Estimated by a model fitted to DFT

Task: estimate the ML-predicted HSE06 result for Sn at a Ge site paired with interstitial Li in alpha-quartz GeO2 (P3121).
Answer: energy lowering upon pairing, Sn_Ge(0) + Li_i(-1) → Sn_Ge–Li_i(-1) 1.49 eV

Task: estimate the ML-estimated HSE06 result for a nearest-neighbor pair of Hf in place of one Al atom and Cd in place of one Al atom in wurtzite AlN (P63mc).
Answer: binding energy (positive if they attract) (Cd_Al(0) + Hf_Al(+1) → Cd_Al–Hf_Al(+1)) 0.17 eV